Crystal, Functional, Unrelaxed work of separation W_sep [J/m^2]
AuIn2(111)–h-BN monolayer interface, ML-r²SCAN+rVV10, 0.28
NbSe2–PtSe2 monolayer interface, ML-r²SCAN+rVV10, 0.31
Ru(0001)–WSi2N4 monolayer interface, ML-r²SCAN+rVV10, 0.50
Ir(100)–HfSe2 monolayer interface, ML-r²SCAN+rVV10, 1.54
ZrTe2–PtS2 monolayer interface, ML-r²SCAN+rVV10, 0.25
Au(110)–PtS2 monolayer interface, ML-r²SCAN+rVV10, 0.92
Rh(100)–SnS2 monolayer interface, ML-r²SCAN+rVV10, 5.81
monolayer BiOCl on TiTe2, ML-r²SCAN+rVV10, 0.22
Bi(0001)–HfS2 monolayer interface, ML-r²SCAN+rVV10, 0.29
In(101)–PtTe2 monolayer interface, ML-r²SCAN+rVV10, 0.57
IrO2(110)–MoSSe monolayer (Se side down) interface, ML-r²SCAN+rVV10, 0.49
NbS2–PtS2 monolayer interface, ML-r²SCAN+rVV10, 0.29
VTe2–BiOBr monolayer interface, ML-r²SCAN+rVV10, 0.23
Ir(111)–BiOBr monolayer interface, ML-r²SCAN+rVV10, 0.44
monolayer SnS2 on Sn(100), ML-r²SCAN+rVV10, 0.45
Al(110)–HfS2 monolayer interface, ML-r²SCAN+rVV10, 0.73
TiS2–SnO monolayer interface, ML-r²SCAN+rVV10, 0.25
Ti3C2Cl2–PdSe2 monolayer interface, ML-r²SCAN+rVV10, 0.21
monolayer HfS2 on Mo(110), ML-r²SCAN+rVV10, 2.07
monolayer GaSe on TiC(100), ML-r²SCAN+rVV10, 0.40
Pd(111)–BiOI monolayer interface, ML-r²SCAN+rVV10, 0.88
MoSi2(110)–h-BN monolayer interface, ML-r²SCAN+rVV10, 0.36
Rh(110)–HfS2 monolayer interface, ML-r²SCAN+rVV10, 2.09
PdBi2–InSe monolayer interface, ML-r²SCAN+rVV10, 0.33
IrTe2–WSSe monolayer (Se side down) interface, ML-r²SCAN+rVV10, 0.31
ZrSiS–WSe2 monolayer interface, ML-r²SCAN+rVV10, 0.31
TaN(110)–MoSe2 monolayer interface, ML-r²SCAN+rVV10, 1.43
Os(0001)–BiOBr monolayer interface, ML-r²SCAN+rVV10, 0.50
Ca2N–InSe monolayer interface, ML-r²SCAN+rVV10, 2.38
monolayer GeS on CoSi2(111), ML-r²SCAN+rVV10, 1.18
monolayer Bi2Se3 on As(01-12), ML-r²SCAN+rVV10, 0.33
Sn(101)–PtS2 monolayer interface, ML-r²SCAN+rVV10, 0.48